# ML estimates for real and hypothetical materials (not calculations)

formula  symmetry  case  method  remark  result
O$_{3}$Si$_{2}$ (201)  P4/mbm  -  an ML model of the study of adsorption in HSE06 (starting from r²SCAN's structures)  -  HSE06 adsorption energy of O -0.1 eV
rhombohedral BiI$_{3}$(0001)/M-GdNbO$_{4}$(010) interface  -  -  ML-r²SCAN+rVV10  this method failed a lab check  work of interfacial separation 0.3 J/m2
Ta(110) on LaOBr(001) (matlockite structure)  -  -  ML-r²SCAN+rVV10 with HSE06 band edges  -  n-type SBH 1.2 eV
ZrSi (zirconium monosilicide)  Cmcm  (010)-oriented surface  ML-r²SCAN+rVV10  -  surface energy σ 2.2 J/m2
Immm RbO(001) on Pnma SrV2O6(101)  -  -  ML-r²SCAN+rVV10 with HSE06 band edges  -  valence band offset of the film with respect to the substrate 2.9 eV
SrH$_{2}$P$_{2}$O$_{7}$  P1  native O interstitial (O$_\text{i}$)  ML-DD-RSH-CAM  further charges may be stable  (0/−) charge transition level above the VBM 4.9 eV
La(OH)$_{2}$F  P2$_{1}$/m  -  ML-DFT-r2SCAN  -  static relative permittivity 12
CaMg$_{4}$Ir  Pmma  -  ML-DFT-r2SCAN  -  ħω_p 4.0 eV
MgCa4O5  C2/m  -  ML-DFT-r2SCAN  -  G-modulus 82 GPa
C4H3Cl2NS  P21/c  -  ML-r²SCAN+rVV10  -  valence-band hole effective mass 6 m₀
Si$_{0.8125}$Ge$_{0.0625}$Sn$_{0.125}$/SiGe (Ge content 12.5%) heterojunction, pseudomorphic on Si(110)  -  -  ML-HSE06+SOC  this method failed a lab check  conduction band offset of the second layer with respect to the first layer 0.3 eV
Mg$_{2}$ZnGa$_{3}$  Cmcm  -  ML-DFT-r2SCAN  -  formation energy -0.1 eV atom⁻¹
LiMgB$_{2}$H$_{6}$ (001)  P2$_{1}$/m  -  ML-r²SCAN+rVV10  -  ionisation energy 6.1 eV
Bi$_{2}$S$_{3}$ (bismuth(III) sulfide)  R$\bar{3}$m  Bi-site vacancy (V$_\text{Bi}$)  ML-DFT-HSE06  further charges may be stable  (0/−) charge transition level above the VBM 0.5 eV
Ta$_{6}$InGaSb$_{2}$Ir$_{6}$ (40$\bar{1}$)  C2/m  -  ML-DFT-PBEsol  -  vacuum work function 4.4 eV
BaCa$_{2}$(PO$_{4}$)$_{2}$  R$\bar{3}$  La dopant on a Ca site (La$_\text{Ca}$), in the growth limit that most favours this defect  ML-r²SCAN with HSE06 band edges  further charges may be stable  formation energy for E$_{F}$ in the middle of the band gap -0.2 eV
CuMg$_{2}$AlTe$_{4}$  Pmn2$_{1}$  neutral Mg-site vacancy (V$_\text{Mg}$), under magnesium-rich conditions  ML-r²SCAN+rVV10  -  energy of formation 3.2 eV
Zr$_{4}$V$_{2}$Ga$_{3}$Ir$_{6}$Ru$_{2}$ (10$\bar{1}$1)  P3m1  -  ML-DFT-r2SCAN  -  vacuum work function 3.9 eV
amorphous C62B16N22 at 1.874 g/cm³  -  -  ML-r²SCAN+rVV10  a learned potential made the glass  Young's modulus (Y) 171 GPa
SrLaSbTe  R3m  Mg dopant on a La site (Mg$_\text{La}$)  ML-r²SCAN+rVV10 with HSE06 band edges  further charges may be stable  (0/−) charge transition level above the VBM 0.0 eV
AlSb/In$_{0.625}$Al$_{0.125}$Ga$_{0.25}$As heterojunction, pseudomorphic on InP(001)  -  -  ML-HSE06+SOC  this method failed a lab check  valence band offset of the first layer with respect to the second layer 0.5 eV
K0.5Ag0.5NbO3/LaAlO3 on AgNbO3(001)  -  -  an ML model of a dielectric-dependent hybrid+SOC  this method failed a lab check  valence band offset of the first layer with respect to the second layer 0.4 eV
SiO$_{2}$/Mg$_{3}$V interface  -  -  ML-DFT-r2SCAN  a learned potential made the glass; this method failed a lab check  effective work function 3.4 eV
Li$_{2}$Mg$_{3}$PaSe$_{6}$  C2/m  In dopant on a Mg site (In$_\text{Mg}$), in the growth limit that most favours this defect  ML-r²SCAN with HSE06 band edges  further charges may be stable  formation energy for E$_{F}$ in the middle of the band gap 0.5 eV